Neural-network predictions for real and hypothetical materials:

According to ML-r2SCAN+rVV10 with HSE06 band edges, cubic GaSb(110) covered by fcc Ag(110) (remark: this method failed a lab check) has a φBn of 0.58 eV.
According to ML-r2SCAN+D3, MgCo2Ga2 (P4/mbm) has a bulk modulus of 112 GPa.
At the ML-DFT (r2SCAN) level, the copper cadmium indium sulfide CuCd2InS4 (I-42m, tetragonal) (remark: without LO-TO splitting) shows a top zone-centre optical mode of 309 cm⁻¹.
At the ML-PBE0 level, BaSrGaSbO6 (F-43m, cubic) shows a formation energy from the elements of -2.25 eV/atom.
At the ML-hybrid DFT (HSE06) level, Sb on Se's site in Cd3Te2Se (Cc) (remark: further charges may be stable) shows a transition level ε(0/-1) measured from the VBM of 0.57 eV.
According to ML-r2SCAN+rVV10, amorphous Si62Ge38 oxide (remark: a learned potential made the glass) has a gravimetric density of 2.76 g cm⁻³.
According to ML-r2SCAN with HSE06 band edges, Te_Sb in calcium silver antimonide CaAgSb (Pnma, orthorhombic) (under the most favorable growth conditions for the defect) (remark: further charges may be stable) has a formation energy ΔEf with the Fermi level at the center of the bandgap of 1.40 eV.
According to ML-r2SCAN+rVV10, C20H10O18Y2 (P-1, triclinic) has a formation energy from the elements of -1.04 eV/atom.
According to ML-DFT (r2SCAN), Ca5Si3 on H-terminated diamond(111) has an interfacial energy σ of -0.29 J m-2.
According to ML-DFT (r2SCAN), the (100) facet of yttrium rhodium tin silicide Y2RhSnSi (C2/m, monoclinic) has an E_surf of 1.21 J m-2.
According to ML-r2SCAN+rVV10, the interface between Au(111) and bixbyite-structured Y2O3(110) (remark: this method failed a lab check) has an interfacial work of separation of 0.98 J m-2.
At the ML-DFT (r2SCAN) level, the barium silver oxide Ba3Ag2O5 (Pbca, orthorhombic) shows an εs of 17.3.
According to ML-hybrid DFT (HSE06), the (100) facet of CuVSbO6 (P4_2nm, tetragonal) (from the bulk band edges) has an ionization energy of 8.77 eV.
At the ML-hybrid DFT (HSE06) level, the (110) surface of Ca3Mn2O7 (Cmc21) (from the bulk band edges) shows an ionization energy of 6.95 eV.
According to ML-DFT (r2SCAN), NiCo metallic glass (atomic ratio Ni:Co = 91:9) (remark: a learned potential made the glass) has a gravimetric density of 8.97 g cm⁻³.
According to ML-r2SCAN+U, Tl2NiGeO4 (P-1, triclinic) has a modulus of rigidity of 12.2 GPa.